Surrogate-model predictions

Ti3B4 (001)/AuSn (10-11) | estimated r²SCAN+rVV10 | separation work: 3.04 J/m^2
Pm-3m YZn(111) on Pm-3m TmAu(100) | estimated r²SCAN+rVV10 | separation work: 2.79 J/m^2
ThRh3 (110)/Cd (10-11) | estimated r²SCAN+rVV10 | separation work: 3.17 J/m^2
Cu2MgSiS4 (010)/CaCrO4 (100) | estimated r²SCAN+rVV10 | separation work: 0.67 J/m^2
ZnGa2O4 (100)/Cu2ZnGeTe4 (001) | estimated r²SCAN+rVV10 | separation work: 0.89 J/m^2
Co2MnSi (111)/Al5C3N (0001) | estimated r²SCAN+rVV10 (remark: this method failed a lab check: work of separation) | separation work: 2.22 J/m^2
Ca(111) on SiO2(001) (α-cristobalite structure) | estimated r²SCAN+rVV10 (remark: this method failed a lab check: a work of adhesion's change between two substrates) | ideal work of separation (W_sep): 2.82 J/m^2
Tl (0001)/ZnTe (110) | estimated r²SCAN+rVV10 (remark: this method failed a lab check: work of separation) | separation work: 0.36 J/m^2
CoAl (111)/NbAs (101) | estimated r²SCAN+rVV10 | separation work: 3.69 J/m^2
hexagonal GaN (10-10)/InNbO4 (010) | estimated r²SCAN+rVV10 | separation work: 2.03 J/m^2
K (110)/TiAl-terminated Ti3AlC (111) | estimated r²SCAN+rVV10 (remark: this method has passed no lab check, and failed one on pairs that react) | ideal work of separation (W_sep): 0.95 J/m^2
HgCdO2 (100)/PbF4 (001) | estimated r²SCAN+rVV10 | separation work: 0.6 J/m^2
P21/m Ir4Si5(001) on Pnma Nb2C(011) | estimated r²SCAN+rVV10 | separation work: 3.53 J/m^2
CuAl2 (211)/BaNb7O9 (001) | estimated r²SCAN+rVV10 | separation work: 1.29 J/m^2
ZrSiS (001)/Cu3TaSe4 (100) | estimated r²SCAN+rVV10 (remark: this method failed a lab check: work of separation) | separation work: 0.53 J/m^2
BaMoO3 (110)/Sr2In2O5 (100) | estimated r²SCAN+rVV10 (remark: this method failed a lab check: work of separation) | separation work: 2.84 J/m^2
Sc (0001)/LaScO3 (010) | estimated r²SCAN+rVV10 (remark: this method failed a lab check: a work of adhesion's change between two substrates) | ideal work of separation (W_sep): 2.14 J/m^2
Pt3Sn (111)/Al-terminated V2AlC (0001) | estimated r²SCAN+rVV10 (remark: this method has passed no lab check, and failed one on pairs that react) | ideal work of separation (W_sep): 4.08 J/m^2
HfO2 (010) (Pbca)/Sc4C3 (100) | estimated r²SCAN+rVV10 | separation work: 2.69 J/m^2
FeAl6 (100)/ZnSe2 (110) | estimated r²SCAN+rVV10 (remark: this method failed a lab check: work of separation) | separation work: 2.03 J/m^2
Ru2Si (010)/Mo3B2 (110) | estimated r²SCAN+rVV10 | separation work: 5.48 J/m^2
CuSe2 (001)/TiO2 (110) (P42/mnm) | estimated r²SCAN+rVV10 (remark: this method failed a lab check: work of separation) | separation work: 0.73 J/m^2
P63mc GaN(11-20) on Pnma Sr2Si(001) | estimated r²SCAN+rVV10 | separation work: 1.2 J/m^2
CoAl (110)/Si-terminated La2SiO5 (010) | estimated r²SCAN+rVV10 (remark: this method failed a lab check: a work of adhesion's change between two substrates) | ideal work of separation (W_sep): 0.9 J/m^2